According to ML-HSE06 hybrid DFT, Ca3Sb2 (Pnma) has an estimated band gap with spin-orbit coupling of 1.19 eV.

According to ML-r2SCAN meta-GGA, Sc2MgInC (scandium magnesium indium carbide) (#123) has a states at Fermi level of 0.530 per eV per atom.

At the ML-r2SCAN meta-GGA level, ZnSnF6 (zinc hexafluorostannate) (#148) (absolute temperature 300 K) shows a lattice thermal diffusivity of 1.81 mm²/s.

According to ML-r2SCAN meta-GGA, Ba2BiAlO5 (P21/c) has a longitudinal sound speed of 4.05 km/s.